crystal & space group & case & method & remark & result \\
\hline
amorphous GeO$_{2}$-SiO$_{2}$-ZnO (molar ratio 91:6:3) & - & - & ML-r2SCAN+rVV10 & a learned potential made the glass & density 3.56 g/cm³ \\
orthorhombic La$_{2}$ThGe$_{6}$CN$_{10}$ & Cmm2, orthorhombic & - & ML-r²SCAN & - & bulk modulus 149 GPa \\
monoclinic LiAsSe$_{2}$ & P2$_{1}$/c, monoclinic & - & ML-r2SCAN and r2SCAN+rVV10 & - & static dielectric constant 14.2 \\
triclinic LiCoBr$_{2}$F & P$\bar{1}$, triclinic & - & ML-r2SCAN+U+rVV10 & without LO-TO splitting & highest zone-center phonon frequency 457 cm⁻¹ \\
orthorhombic Lu$_{2}$SeS$_{2}$ & Pbcn, orthorhombic & - & ML-HSE06+D3 & - & formation energy -2.20 eV per atom \\
orthorhombic Ca$_{3}$Ti$_{2}$O$_{7}$ & Cmc2$_{1}$, orthorhombic & Ga$_{\mathrm{Ti}}$ & an ML model of the study of a defect (r2SCAN, against HSE06's band edges) & further charges may be stable & defect's formation energy in mid-gap, under the growth that favours it 0.19 eV \\
NaTa$_{0.75}$Sb$_{0.25}$O$_{3}$/PbTiO$_{3}$ heterojunction, (001) orientation, at the in-plane lattice constant of LaAl$_{0.75}$Sc$_{0.25}$O$_{3}$ & - & - & an ML model of a dielectric-dependent hybrid+SOC & this method failed a lab check & electron barrier from the first layer into the second -0.72 eV \\
tetragonal CaCu$_{2}$S$_{2}$ & I4$_{1}$/amd, tetragonal & - & ML-r2SCANh & without LO-TO splitting & highest zone-center phonon frequency 394 cm⁻¹ \\